Estimates for ideal, clean interfaces

Pm$\bar{3}$m TmIn$_{3}$(110) deposited on Pm$\bar{3}$m TlCl(110)
functional: surrogate r²SCAN+rVV10
remark: this method failed a lab check: work of separation
work of separation: 1 J/m²